About these data: all values are estimated by a machine-learned model of the named method and are neither calculated nor measured. Some random noise has been added.

At the estimated r2SCAN level, the work of separation for the interface between Ag(001) and Al-ended 211 MAX-type Ti2AlN(0001) containing 2.2 atoms of S per square nanometre (remark: not checked against measurements) is 1.1 J/m2.
The estimated r2SCAN data give the relaxed separation work for BaO-ended cubic perovskite-type BaTiO3(001) covered first with 0.39 ML of C and then with TiN(001) (remark: not checked against measurements) as 0.3 J/m².
Checked the estimated r2SCAN work of separation after relaxation for CoAl(110) on rock salt-type TiC(001) with P at an areal density of 1.8 nm^-2 between them (remark: not checked against measurements) and got 1.84 J/m².
In the estimated r2SCAN+rVV10 description of the Li(110)/α-silicon nitride-type Si3N4(0001) interface after the addition of 3.9 atoms/nm² of Zr (remark: this method failed its lab check), the interfacial work of separation is about 2.2 J/m2.
Result for TiN(001)/TiO2-ended SrTiO3(001) (cubic perovskite structure) with Cl at 0.12 monolayer coverage between film and substrate (remark: this method failed a lab check: a work of adhesion's change between two substrates), estimated r2SCAN+rVV10 level, impurity-modified work of separation: 0.5 J/m2.
